Machine-learning estimates, not calculations

orthorhombic ScGe (010)/rhombohedral As (0001) interface | ML-estimated r2SCAN+rVV10 | interface separation energy: 1.06 J/m²
orthorhombic Sr2Ge (100)/tetragonal ZnSb2O6 (101) interface | ML-estimated r2SCAN+rVV10 | interface separation energy: 2.72 J/m²
R-3c AlF3(10-11) on P-6m2 GaSe(0001) | ML-estimated r2SCAN+rVV10 | interface separation energy: 0.2 J/m²
tetragonal HfO2 (001)/rhombohedral SbI3 (10-11) interface | ML-estimated r2SCAN+rVV10 | interface separation energy: 0.51 J/m²